Machine-learning estimates, not calculations

4H-SiC [P63mc], C on Si's site next to interstitial Cr by estimated HSE06 => binding energy with the Fermi level at the conduction band's bottom 1.53 eV